Machine-learning estimates for possibly hypothetical materials (not simulated directly).

Compound & Space group & Case & Method & E_f [eV] \\
\hline
CaGd2Te4 & C2/m & neutral Te vacancy, Te-rich & ML-r2SCAN+rVV10 & 3.88 \\
Sr2LaO3 & Pmm2 & neutral vacancy on the O sublattice (V_O), O-rich growth conditions & ML-r2SCAN & 6.80 \\
La2PdTiO7 & Imma & neutral vacancy on the O sublattice (V_O), O-rich growth conditions & ML-r2SCAN & 1.82 \\
Sr2CaO3 & Fddd & neutral Ca vacancy, Ca-rich & ML-r2SCAN & 8.92 \\
Cs4AgCl3 & P4/mmm & neutral vacancy on the Cl sublattice (V_Cl), Cl-rich growth conditions & ML-r2SCAN+rVV10 & 4.74 \\
Ir4Cu2B3 & Amm2 & neutral vacancy on the Cu sublattice (V_Cu), Cu-rich growth conditions & ML-r2SCAN & 0.78 \\
Al3RhS6 & Fdd2 & neutral Al vacancy, Al-rich & ML-r2SCAN+rVV10 & 4.81 \\
NaLaCu2F8 & I422 & neutral vacancy on the Na sublattice (V_Na), Na-rich growth conditions & ML-r2SCAN & 5.85 \\